Predictions of a model fitted to DFT

* MgGa3Sn4Rh4 in C2/m, (20-1) surface: ML-DFT-r2SCAN workfunction 4.23 eV
* CoH6C2SN in P-1: ML-r²SCAN+rVV10 bulk elastic modulus 14.3 GPa